Estimates, from a fitted model

For each compound: ML-estimated characteristic Debye temperature [K]; ML-estimated bulk modulus [GPa]
CaRu<sub>2</sub> 287 146
ZrZnSe<sub>2</sub> 247 53
SiBMo 724 239
Ir0.91Se1.2O0.8 263 150
LaAl<sub>4</sub>Sn<sub>2</sub>Ru 320 88
Er<sub>6</sub>RhP<sub>2</sub> (P-62m, #189) 236 80
BaCoSn<sub>3</sub> 227 56
Nd-Pd-Au compound NdPd₄Au 260 146
Cs<sub>2</sub>Ti<sub>2</sub>Sb<sub>2</sub>OF<sub>2</sub> 179 31.2
Fm-3m AlVRh2 404 217
CaPt5As3 207 145
Lu2Ni3In5 251 94
CdO<sub>0.98</sub>S<sub>0.02</sub> 344 148
CaGe<sub>4</sub> 309 60
Li2Ti2V2O 465 115
NRuSb 431 169
Nb<sub>3</sub>Sn<sub>0.874</sub>Sb<sub>0.046</sub> 232 161
LaHfZrTiNb 197 77
YbSnCu 257 70
P-3m1 Au0.5Pd0.5Te2 186 54
ZnMgVO<sub>4</sub>F 485 97
TbCuH<sub>2</sub> 360 84
PbSe<sub>10</sub>O<sub>6</sub> (P3<sub>2</sub>21, #154) 174 22.8
Ti<sub>0.96</sub>Ga<sub>0.04</sub> 404 105